Estimated by a model fitted to DFT

ML-r2SCAN gives diffusing Hf interstitials in the +4 charge state in fluorite CaF2 a rate-limiting migration barrier of 3.02 eV. estimated HSE06 gives interstitially diffusing Fe [+3] in SiGe (F-43m) (ordered zinc-blende) a diffusion barrier of 0.98 eV. ML-predicted r2SCAN gives W migration by the interstitial mechanism in AlAs (F-43m) (zinc-blende, charge 0) an activation energy for migration of 1.56 eV. ML-predicted r2SCAN predicts that Cr_int, q = +1 in SiO2 (α-quartz) has a rate-limiting migration barrier of 0.44 eV. estimated r2SCAN predicts that Mo_Ag bound to a nearest-neighbour Ag vacancy in Ag (fcc) has a diffusion barrier of 0.69 eV. ML-predicted r2SCAN predicts that the Sb_Ga–V_Ga complex [-1] in GaP (zinc-blende) has a long-range migration barrier of 2.38 eV. estimated HSE06 gives Cu migration by the interstitial mechanism in SiC (P63mc) (4H, charge +2) a migration barrier of 1.77 eV. ML-predicted r2SCAN predicts that Te on the O site paired with a O vacancy carrying total charge 0 in Al2O3 (C2/m) (θ-phase) has a hopping barrier for long-range diffusion of 4.22 eV. ML-predicted r2SCAN predicts that interstitially diffusing W, q = +2 in MoS2 (P63/mmc) (bulk 2H) has a migration barrier of 1.25 eV. ML-HSE06 gives interstitial Zr atoms in charge state +4 in litharge-type SnO a kinetic barrier to long-range diffusion of 1.26 eV. ML-predicted r2SCAN predicts that F migration by the interstitial mechanism in Ta (Im-3m) (bcc) has a migration energy of 0.87 eV. surrogate HSE06 predicts that Bi(i) in the -1 charge state in AlN (wurtzite) has a diffusion barrier of 1.65 eV. estimated r2SCAN predicts that N(i), q = -3 in HfO2 (monoclinic) has an activation energy for migration of 2.33 eV. ML-predicted r²SCAN gives vanadium migration by the interstitial mechanism in LiTaO3 (R3c) (rhombohedral, charge +1) a migration barrier of 1.63 eV. ML-r2SCAN gives O interstitial in TiSi2 (C54) a migration barrier of 0.96 eV. surrogate r2SCAN gives Cr in interstitial configuration with charge +3 in Hf0.5Zr0.5O2 in hafnia's polar orthorhombic form, with Hf and Zr in alternate (001) planes a migration barrier of 2.65 eV. ML-predicted r2SCAN gives interstitially diffusing Ni in charge state +1 in BAs (F-43m) (zinc-blende) a migration enthalpy of 1.16 eV. ML-estimated r2SCAN gives migration of interstitial Ti in CdTe (F-43m) (zinc-blende, charge +2) a migration enthalpy of 0.98 eV. ML-predicted r2SCAN predicts that Au atom at an interstitial site in the -1 charge state in GaN (P63mc) (wurtzite) has a rate-limiting migration barrier of 0.86 eV. surrogate r2SCAN gives the -1 state of I substituting Ge and migrating via a Ge vacancy in Ge (Fd-3m) (diamond-cubic) a migration barrier of 1.45 eV. ML-estimated HSE06 gives C atom at an interstitial site in the +4 charge state in GeO2 (α-quartz) a migration barrier of 1.36 eV. ML-predicted r2SCAN gives F_i(-1) in TiO2 (rutile) a long-range migration barrier of 0.48 eV. ML-predicted r2SCAN predicts that Ni(i) in charge state +1 in InP (F-43m) (zinc-blende) has an energy barrier for diffusion (excluding formation) of 0.51 eV. estimated r2SCAN gives Fe_Ni–V_Ni pair in NiSi (orthorhombic) a diffusion barrier of 2.58 eV.